A fitted model's guesses for real and hypothetical materials (not calculations):

Calculations on Li_i in triclinic Bi7Ta3O18 (P1, triclinic) with an ML model of the study of a defect (r²SCAN, against HSE06's band edges, with one trapped carrier's self-interaction removed) (remark: further charges may be stable) yield a defect formation energy at mid-gap under the most favorable growth conditions of 0.50 eV.

Calculations on Ti on N's site in C13H12N4O7 (P-1) (in the growth that favours it most) with ML-r²SCAN with HSE06 band edges (remark: further charges may be stable) yield a ΔHf (EF = E_VBM + Eg/2) of 3.36 eV.

With an ML model of the study of a defect (r²SCAN+rVV10, against HSE06's band edges, with one trapped carrier's self-interaction removed), we obtain for Mg_In in cubic InP (F-43m, cubic) (remark: further charges may be stable) a defect formation energy at mid-gap under the most favorable growth conditions of 0.46 eV.

Calculations on H_i in hexagonal Mg2Sn3O8 (P63mc, hexagonal) with an ML model of the study of a defect (r²SCAN, against HSE06's band edges) (remark: further charges may be stable) yield a defect formation energy at mid-gap under the most favorable growth conditions of -0.55 eV.

With ML-r²SCAN+rVV10 with HSE06 band edges, we obtain for F_Te in orthorhombic Cd2ZnTe2Se (Cmc21, orthorhombic) (optimal growth conditions for forming the defect) (remark: further charges may be stable) a ΔHf (EF = E_VBM + Eg/2) of 1.31 eV.

Calculations on Si_B in monoclinic YMgB5O10 (P21/c, monoclinic) (optimal growth conditions for forming the defect) with ML-r²SCAN with HSE06 band edges (remark: further charges may be stable) yield a ΔHf (EF = E_VBM + Eg/2) of 0.67 eV.

With ML-r²SCAN+rVV10 with HSE06 band edges, we obtain for As on S's site in Ac4La2S9 (P42/mnm) (in the growth that favours it most) (remark: further charges may be stable) a ΔHf (EF = E_VBM + Eg/2) of 1.27 eV.

Calculations on F_O in triclinic Ca2(Se2O5)(SeO3) (P-1, triclinic) (optimal growth conditions for forming the defect) with ML-r²SCAN with HSE06 band edges (remark: further charges may be stable) yield a ΔHf (EF = E_VBM + Eg/2) of 1.35 eV.